1. amorphous SiO₂/HfO₂ interface modified by an oxide layer of 75 at.% Sc and 25 at.% Sr on a cation basis: ML-DFT-r2SCAN (remark: a learned potential made the glass; this method failed a lab check; the HfO2 is largely crystalline) ΔVth -0.45 V
2. amorphous SiO₂/HfO₂ interface modified by an oxide layer of 50 at.% Po and 50 at.% Dy on a cation basis: ML-DFT-r2SCAN (remark: a learned potential made the glass; this method failed a lab check; the HfO2 is largely crystalline) ΔVth -0.74 V
3. amorphous SiO2/HfO2 with an oxide layer of 75% P and 25% Pr: ML-DFT-r2SCAN (remark: a learned potential made the glass; this method failed a lab check; the HfO2 is largely crystalline) ΔVth -0.51 V
4. amorphous SiO₂/HfO₂ interface modified by an oxide layer of 75 at.% Rb and 25 at.% V on a cation basis: ML-DFT-r2SCAN (remark: a learned potential made the glass; this method failed a lab check; the HfO2 is largely crystalline) ΔVth -1.61 V
5. amorphous SiO₂/HfO₂ interface modified by an oxide layer of 75 at.% La and 25 at.% Ca on a cation basis: ML-DFT-r2SCAN (remark: a learned potential made the glass; this method failed a lab check; the HfO2 is largely crystalline) ΔVth -0.74 V
6. amorphous SiO₂/HfO₂ interface modified by an oxide layer of 75 at.% Ta and 25 at.% Pm on a cation basis: ML-DFT-r2SCAN (remark: a learned potential made the glass; this method failed a lab check; the HfO2 is largely crystalline) ΔVth -0.21 V
7. amorphous SiO₂/HfO₂ interface modified by an oxide layer of 75 at.% Sm and 25 at.% Ga on a cation basis: ML-DFT-r2SCAN (remark: a learned potential made the glass; this method failed a lab check; the HfO2 is largely crystalline) ΔVth -0.39 V
8. amorphous SiO2/HfO2 with an oxide layer of 75% Rb and 25% Sc: ML-DFT-r2SCAN (remark: a learned potential made the glass; this method failed a lab check; the HfO2 is largely crystalline) ΔVth -1.67 V
9. amorphous SiO₂/HfO₂ interface modified by an oxide layer of 50 at.% Pb and 50 at.% Sc on a cation basis: ML-DFT-r2SCAN (remark: a learned potential made the glass; this method failed a lab check; the HfO2 is largely crystalline) ΔVth -0.57 V
10. amorphous SiO2/HfO2 with an oxide layer of 50% Be and 50% Sm: ML-DFT-r2SCAN (remark: a learned potential made the glass; this method failed a lab check; the HfO2 is largely crystalline) ΔVth -0.27 V
11. amorphous SiO2/HfO2 with an oxide layer of 75% U and 25% Ta: ML-DFT-r2SCAN (remark: a learned potential made the glass; this method failed a lab check; the HfO2 is largely crystalline) ΔVth -0.26 V
12. amorphous SiO₂/HfO₂ interface modified by an oxide layer of 75 at.% Dy and 25 at.% Sn on a cation basis: ML-DFT-r2SCAN (remark: a learned potential made the glass; this method failed a lab check; the HfO2 is largely crystalline) ΔVth -0.31 V
13. amorphous SiO₂/HfO₂ interface modified by an oxide layer of 75 at.% Pm and 25 at.% Gd on a cation basis: ML-DFT-r2SCAN (remark: a learned potential made the glass; this method failed a lab check; the HfO2 is largely crystalline) ΔVth -0.53 V
14. amorphous SiO2/HfO2 with an oxide layer of 75% Zr and 25% Al: ML-DFT-r2SCAN (remark: a learned potential made the glass; this method failed a lab check; the HfO2 is largely crystalline) ΔVth -0.03 V
15. amorphous SiO₂/HfO₂ interface modified by an oxide layer of 75 at.% Tl and 25 at.% Y on a cation basis: ML-DFT-r2SCAN (remark: a learned potential made the glass; this method failed a lab check; the HfO2 is largely crystalline) ΔVth -1.02 V
16. amorphous SiO₂/HfO₂ interface modified by an oxide layer of 75 at.% P and 25 at.% Ca on a cation basis: ML-DFT-r2SCAN (remark: a learned potential made the glass; this method failed a lab check; the HfO2 is largely crystalline) ΔVth -0.55 V